Approximate values: calculated results with some random noise added.

For Hg0.5625Zn0.4375Se/Hg0.6875Mg0.3125S on InP(001), approximate HSE06 + spin-orbit coupling gives the conduction band offset (Hg0.6875Mg0.3125S relative to Hg0.5625Zn0.4375Se) as about 0.21 eV.
In approximate HSE06 + spin-orbit coupling, the conduction band offset (In0.625Al0.375As relative to ZnTe) associated with ZnTe/In0.625Al0.375As on AlP0.3125Sb0.6875(110) (remark: this method failed a lab check: barrier for electrons) is -1.13 eV.
The approximate HSE06 + spin-orbit coupling value of the conduction band offset (InAs0.8125Sb0.1875 relative to Al0.8125Ga0.1875As0.375Sb0.625) for the Al0.8125Ga0.1875As0.375Sb0.625–InAs0.8125Sb0.1875 heterointerface on a (001) GaSb substrate is about -1.05 eV.
Note that the approximate HSE06 + spin-orbit coupling conduction band offset (InSb relative to In0.625Al0.1875Ga0.1875Sb) for the In0.625Al0.1875Ga0.1875Sb–InSb heterointerface on a (001) InSb substrate is about -0.29 eV.
The short answer is that the approximate dielectric-dependent hybrid + spin-orbit coupling conduction band offset (PbSn0.75Ti0.25O3 relative to AgTaO3) for the AgTaO3–PbSn0.75Ti0.25O3 heterointerface on a (001) PrScO3 substrate (remark: this method failed a lab check: barrier for electrons) is about 0.1 eV.
The entry for the InP–In0.875Al0.125As heterointerface on a (110) InP substrate records the approximate HSE06 + spin-orbit coupling conduction band offset (In0.875Al0.125As relative to InP) as -0.3 eV.
Approximate HSE06 + spin-orbit coupling puts the conduction band offset (Si0.46875Ge0.53125 relative to Si0.78125Ge0.21875) for Si0.78125Ge0.21875/Si0.46875Ge0.53125 on Si(110) at about 0.16 eV.
For K0.5Na0.5Ta0.5Nb0.5O3/K0.5Ag0.5TaO3 on SrTiO3(001) (remark: this method failed a lab check: barrier for electrons), we find the approximate dielectric-dependent hybrid + spin-orbit coupling conduction band offset (K0.5Ag0.5TaO3 relative to K0.5Na0.5Ta0.5Nb0.5O3) to be about 0.41 eV.
Property: conduction band offset (In0.5625Ga0.4375As relative to InAs0.3125P0.6875); system: the InAs0.3125P0.6875–In0.5625Ga0.4375As heterointerface on a (001) InP substrate; approximate HSE06 + spin-orbit coupling value: about -0.13 eV.
The predicted conduction band offset (InAs0.3125Sb0.6875 relative to In0.5625Al0.4375Sb) for In0.5625Al0.4375Sb/InAs0.3125Sb0.6875 on InAs0.3125Sb0.6875(001) (remark: a layer has next to no gap), using approximate HSE06 + spin-orbit coupling, is about -0.92 eV.
For a system consisting of the Al0.5Ga0.5P–In0.1875Ga0.8125P heterointerface on a (001) Al0.375Ga0.625P substrate, the approximate HSE06 + spin-orbit coupling conduction band offset (In0.1875Ga0.8125P relative to Al0.5Ga0.5P) is about -0.07 eV.
The approximate HSE06 + spin-orbit coupling prediction for the conduction band offset (In0.4375Al0.5625Sb relative to In0.375Ga0.625Sb) of In0.375Ga0.625Sb/In0.4375Al0.5625Sb on In0.125Al0.875Sb(110) is about 0.39 eV.
Evaluating the conduction band offset (In0.1875Ga0.8125Sb relative to InAs0.9375Sb0.0625) for the InAs0.9375Sb0.0625–In0.1875Ga0.8125Sb heterointerface on a (001) InAs0.9375Sb0.0625 substrate with approximate HSE06 + spin-orbit coupling gives 0.76 eV.
For the conduction band offset (β-Al0.75In0.25GaO3 relative to β-Ga2O3) of β-Ga2O3/β-Al0.75In0.25GaO3 on β-AlGaO3(001), approximate dielectric-dependent hybrid + spin-orbit coupling yields 0.1 eV.
In the approximate HSE06 + spin-orbit coupling description of the MgS0.5625Te0.4375–Hg0.1875Zn0.8125Se0.875Te0.125 heterointerface on a (110) InP substrate, the conduction band offset (Hg0.1875Zn0.8125Se0.875Te0.125 relative to MgS0.5625Te0.4375) is about -1.0 eV.
System: Zn0.875Mg0.125S0.6875Te0.3125/Cd0.0625Mg0.9375S on GaAs(001); functional: approximate HSE06 + spin-orbit coupling; conduction band offset (Cd0.0625Mg0.9375S relative to Zn0.875Mg0.125S0.6875Te0.3125): about 0.51 eV.
